Surrogate-model predictions

Fm-3m Au(100) on P63/mmc Cr2AlC(10-10)
functional: surrogate r2SCAN+rVV10
ideal work of separation (W_sep): 2.02 J/m²

B2 YAg(100) deposited on tetragonal TiAl(101)
functional: surrogate r2SCAN+rVV10
ideal work of separation (W_sep): 2.73 J/m²

hexagonal La10Si8O3(10-10) deposited on TiSi2(010) [Cmcm]
functional: surrogate r2SCAN+rVV10
ideal work of separation (W_sep): 2.2 J/m²

monoclinic NbTe2(20-1) deposited on tetragonal PdHg(110)
functional: surrogate r2SCAN+rVV10
ideal work of separation (W_sep): 0.91 J/m²

cubic Ba3SnO(110) deposited on cubic LaN(100)
functional: surrogate r2SCAN+rVV10
remark: this method failed a lab check: work of separation
ideal work of separation (W_sep): 0.49 J/m²

Td-TaIrTe4(001) deposited on cubic Cs2PbCl6(111)
functional: surrogate r2SCAN+rVV10
remark: this method failed a lab check: work of separation
ideal work of separation (W_sep): 0.26 J/m²

orthorhombic Sr2SnS4(100) deposited on tetragonal ZrO2(001)
functional: surrogate r2SCAN+rVV10
ideal work of separation (W_sep): 0.57 J/m²

L12 HfIr3(110) deposited on tetragonal Co2B(101)
functional: surrogate r2SCAN+rVV10
ideal work of separation (W_sep): 5.26 J/m²

cubic LuS(100) deposited on fcc Co(100)
functional: surrogate r2SCAN+rVV10
ideal work of separation (W_sep): 2.19 J/m²

C2/c Bi2Se3O10(100) on Cmc21 Bi2GeO5(100)
functional: surrogate r2SCAN+rVV10
ideal work of separation (W_sep): 0.67 J/m²

B2 TbMg(110) deposited on trigonal SiO2(10-10)
functional: surrogate r2SCAN+rVV10
remark: this method failed a lab check: work of separation
ideal work of separation (W_sep): 3.41 J/m²

tetragonal CdSnP2(110) deposited on monoclinic As2S3(010)
functional: surrogate r2SCAN+rVV10
ideal work of separation (W_sep): 0.34 J/m²

Al(001) on Nb2C(0001) (anti-CdI2 structure)
functional: surrogate r2SCAN+rVV10
remark: this method has passed no lab check, and failed one on pairs that react
separation work: 4.3 J/m²

cubic VN(100) deposited on orthorhombic ThSe2(101)
functional: surrogate r2SCAN+rVV10
remark: this method failed a lab check: work of separation
ideal work of separation (W_sep): 0.51 J/m²

P63/mmc V2AlC(0001) on Fddd TiGe2(010)
functional: surrogate r2SCAN+rVV10
ideal work of separation (W_sep): 4.18 J/m²

orthorhombic V3B4(001) deposited on cubic MgPd(110)
functional: surrogate r2SCAN+rVV10
ideal work of separation (W_sep): 2.95 J/m²

Fm-3m Cu(111) on Fm-3m Rh(111)
functional: surrogate r2SCAN+rVV10
ideal work of separation (W_sep): 4.04 J/m²

cubic ScAl3(110) deposited on hexagonal LiPd(10-10)
functional: surrogate r2SCAN+rVV10
ideal work of separation (W_sep): 3.75 J/m²

Pna21 ZnSiN2(100) on I41/a BaAu2O4(100)
functional: surrogate r2SCAN+rVV10
ideal work of separation (W_sep): 2.09 J/m²

CuZn(110) on Ta-ended TaN(0001) (ε-TaN structure)
functional: surrogate r2SCAN+rVV10
remark: this method has passed no lab check, and failed one on pairs that react
separation work: 4.92 J/m²

cubic SrHg(111) deposited on cubic Pd3Sn(100)
functional: surrogate r2SCAN+rVV10
ideal work of separation (W_sep): 2.55 J/m²

Fm-3m Yb(111) on C2/c LuNbO4(22-1)
functional: surrogate r2SCAN+rVV10
remark: this method failed a lab check: work of separation
ideal work of separation (W_sep): 1.71 J/m²

bcc Cr(100) deposited on WC-type MoP(10-10)
functional: surrogate r2SCAN+rVV10
ideal work of separation (W_sep): 3.68 J/m²

Fm-3m Co(100) on Fm-3m PbF2(111)
functional: surrogate r2SCAN+rVV10
remark: this method failed a lab check: work of separation
ideal work of separation (W_sep): 0.78 J/m²